Surrogate-model predictions

When a complex of B on the Hf site and Lu in place of one Hf atom in monoclinic HfO2 is calculated with ML-predicted HSE06 (remark: shallow levels aren't counted), the depth of the 0/-2 level below the CBM is 4.33 eV.
When a complex of Ta on the B sublattice and one Be atom in an interstitial position at nearest-neighbour separation in bulk hexagonal BN is calculated with estimated HSE06 (remark: shallow levels aren't counted), the transition level below conduction band (-1/-2) is 0.18 eV.
We ran ML-HSE06 on Fe on Al's site next to Mg on Al's site in α-Al2O3 (remark: shallow levels aren't counted) and found that its energy of the -1/-2 transition below the conduction band bottom is 3.34 eV.
When As in place of one O atom next to Ge substituting for Ga in β-Ga2O3 is calculated with surrogate HSE06 (remark: shallow levels aren't counted), the transition level below conduction band (+2/+1) is 2.28 eV.
When the Ba_Zr-Ge_Zr pair in m-ZrO2 is calculated with ML-HSE06 (remark: shallow levels aren't counted), the energy of the +1/0 transition below the conduction band bottom is 4.56 eV.
We ran ML-predicted HSE06 on a complex of the V_Si defect and H at a site normally held by Si at nearest-neighbour separation in diamond cubic Si [Fd-3m] (remark: shallow levels aren't counted) and found that its CBM-referenced depth of ε(+1/0) is 0.93 eV.